compound, space group, case, method, remark, result
intermetallic Pd₂ZrAl, Fm3̄m, "neutral vacant Pd site (VPd), Pd-rich", ML-r²SCAN, -, formation energy 1.4 eV
HfTi7Mn3Ge6C5, C2/m, -, ML-r²SCAN, -, formation energy -0.7 eV per atom
BaAs₂ (barium arsenide), Pc, "As-site S (SAs), in the growth limit that most favours this defect", ML-r²SCAN+rVV10 with HSE06 band edges, further charges may be stable, formation energy with Fermi level in mid gap 1.6 eV
Cd₂Si₂SbAs₃, C2, "(As_Sb + Sb_As) defect complex, charge: 0", ML-r²SCAN+rVV10, -, energy to exchange two nearby atoms 0.0 eV
cubic RbI(110) on orthorhombic AlGaN₂(010) [wurtzite (10-10)], -, -, ML-r²SCAN+rVV10 with HSE06 band edges, -, valence offset (film less substrate) -0.5 eV
Cu₂CoSnTe₃S, Cm, "(Cu_Co + Co_Cu) defect complex, charge: 0", ML-r²SCAN+rVV10, -, energy to exchange two nearby atoms 0.1 eV
"In₀.₆₂₅Al₀.₃₁₂₅Ga₀.₀₆₂₅P/AlₓGa₁₋ₓAs (x = 0.6875) interface, (001) orientation, at the in-plane lattice constant of InP", -, -, ML-HSE06 with spin–orbit coupling, this method failed a lab check, hole barrier from the first layer into the second -0.3 eV
MoN on AlP(110), -, -, ML-r²SCAN, -, interface energy -2.5 J/m²
two-layer MnTa₂F₁₂ slab, -, -, ML-r²SCAN+rVV10, this method failed a lab check, work of separation 0.30 J/m²
CaFeSe4, I41/a, -, ML-r²SCAN+U, -, shear modulus 17 GPa
Ca2NiGe2, C2/m, -, ML-r²SCAN, -, bulk modulus 63 GPa
Ba₂ScReO₆ (barium scandium rhenium oxide), Fm3̄m, -, ML-GGA-PBEsol, -, formation energy -2.8 eV per atom
"Se-Ge-Sb glass (28 at.% Ge and 20 at.% Sb, balance Se)", -, -, ML-r²SCAN+rVV10, a learned potential made the glass, Young's modulus 24 GPa
face-centered cubic palladium, -, dilute Au impurity, ML-r²SCAN, -, heat of solution from its element -0.1 eV
LuVO4, C2/c, "Ce on Lu's site, in the growth that favours it most", ML-r²SCAN with HSE06 band edges, further charges may be stable, formation energy with Fermi level in mid gap -0.3 eV
Y₂In₁₂Si₂Ge₃Se, Immm, -, ML-r²SCAN, -, formation energy -0.2 eV per atom
RuZnSi₄ (ruthenium zinc silicide), I4/mcm, -, ML-r²SCAN, -, formation energy -0.2 eV per atom
Tl₃CaNi₂F₉ (thallium calcium nickel fluoride), P3̄m1, -, ML-r²SCAN+U, -, hole mass 4 m_e
TiMnCr₆Si₂ (titanium manganese chromium silicide), R3m, -, ML-r²SCAN, -, bulk modulus 178 GPa
Ti₁₆V₃TcN₁₉ (titanium vanadium technetium nitride), C2/m, -, ML-r²SCAN, -, shear modulus 192 GPa
"In₀.₈₇₅Ga₀.₁₂₅N₀.₄₃₇₅Sb₀.₅₆₂₅/In₀.₃₇₅Al₀.₅Ga₀.₁₂₅As interface, (001) orientation, at the in-plane lattice constant of InP", -, -, ML-HSE06 with spin–orbit coupling, this method failed a lab check, hole barrier from the first layer into the second 1.0 eV
Rh(111)/SnO₂(100), -, -, ML-r²SCAN+rVV10 with HSE06 band edges, -, electron barrier 0.2 eV
MgBe3TiB3Nb3O18, P-6c2, -, "ML-r²SCAN, quasi-harmonic to first order", -, mean linear thermal expansion at 300 K by r2SCAN 4 10⁻⁶/K
Cs₂SbO₃F, Pnma, -, ML-r²SCAN, -, shear modulus 9 GPa